Estimates for ideal, clean interfaces

Calculations on Fm-3m TaN(100) on C2/c Pd5B2(201) with ML-r²SCAN+rVV10 yield an ideal work of separation of 2.71 J/m2.